| Formula | Functional | n-type Schottky barrier [eV] |
|---|---|---|
| niobium (110) deposited on lead tungstate (101) | ML-r2SCAN+rVV10 with HSE06 band edges | 1.25 |
| bismuth (0001) deposited on yttrium fluoride (111) | ML-r2SCAN+rVV10 with HSE06 band edges | 4.25 |